ML estimates for materials that may not exist (not calculations)

Calculations on TiS3(001) (P21/m) with a Sr(10-10) (P63/mmc) overlayer with ML-r2SCAN+rVV10 with HSE06 band edges (remark: this method failed a lab check) yield a φ_Bn of 0.10 eV.
With ML-r2SCAN+rVV10 with HSE06 band edges, we obtain for Ge(100) (Fd-3m) with an YB2(11-20) (P6/mmm) overlayer (remark: this method failed a lab check) a φ_Bn of 0.55 eV.